Machine-learning estimates, not calculations

compound & space group & case & functional & remark & result \\
\hline
diamond & - & Se atom occupying a C site paired with a N interstitial & estimated HSE06 & - & binding energy evaluated at the conduction band's bottom 1.44 eV \\
rhombohedral LaAlO3 & R-3c & F on O's site next to Sr on La's site & ML-HSE06 & - & binding energy with the Fermi level at mid-gap 0.23 eV \\
BN & F-43m & Be hopping via vacancies, zinc-blende, on B's site, paired with a vacancy of B, charge -4 & ML-estimated r2SCAN & - & rate-limiting migration barrier 3 eV \\
β-Ga2O3 & - & Ti-on-Ga substitution immediately neighbouring the N_i defect & ML-HSE06 & - & pair binding energy (Ti_Ga(+1) + N_i(0) → Ti_Ga–N_i(+1)) 0.18 eV \\
sinoite (Si2N2O) & - & Ga_Si-La_Si complex & ML-HSE06 & - & binding energy (positive if they attract) (Ga_Si(-1) + La_Si(0) → Ga_Si–La_Si(-1)) 0.29 eV \\
diamond cubic Si & No. 227 & defect pair of vanadium on a lattice site and a manganese interstitial defect & ML-HSE06 hybrid DFT & - & association energy for (vanadium$_{\mathrm{Si}}$-Mn$_{\mathrm{i}}$)$^{2+}$ formed from vanadium$_{\mathrm{Si}}^{+}$ + Mn$_{\mathrm{i}}^{+}$ (energy cost of separating the pair) 0.62 eV \\
4H-SiC & - & nearest-neighbour configuration of the Li_i defect and a single N atom replacing C & ML-estimated HSE06 & shallow levels aren't counted & ε(+2/0) − E_V 2.28 eV \\
hexagonal La2O3 & - & In on La's site next to Si on La's site & ML-HSE06 & - & association energy for In_La(0) + Si_La(+1) → In_La–Si_La(+1) 0.33 eV \\
diamond-cubic Ge & Fd-3m & substitutional Cl on the Ge site with substitutional Pt on the Ge site as its nearest neighbour & ML-predicted HSE06 & - & binding energy of the neutral pair 1.88 eV \\
InGaAs2 & P-4m2 & cadmium migration by the interstitial mechanism, ordered zinc-blende, charge +2 & ML-predicted r2SCAN & - & rate-limiting migration barrier 0.72 eV \\
β-Si3N4 & - & C on N's site next to Nb on Si's site & ML-predicted HSE06 & - & complex binding energy, C_N(+1) + Nb_Si(+1) → C_N–Nb_Si(+2) -0.8 eV \\
TiO2 & - & Ba_Ti + V_Ti complex carrying total charge -6, anatase & estimated r2SCAN & - & migration barrier 2.4 eV \\
bulk 2H-MoS2 & - & nearest-neighbour configuration of the As-on-Mo substitution and the Ni_i defect & estimated HSE06 & shallow levels aren't counted & E_C − ε(0/-1) 0.26 eV \\
wurtzite GaN & - & Cr at an interstitial site adjacent to one As atom in place of a host N atom & ML-predicted HSE06 & shallow levels aren't counted & ε(+1/0) − E_V 2.73 eV \\
wurtzite AlN & - & nearest-neighbour configuration of the N monovacancy and one P atom in place of a host Al atom & ML-HSE06 & shallow levels aren't counted & transition level above valence band (+2/+1) 2.64 eV \\
monoclinic HfO2 & P21/c & Se_O substitutional defect in the first coordination shell of the Sc-on-Hf substitution & estimated HSE06 & - & equilibrium binding energy at the host's own trapped hole's level 1.56 eV \\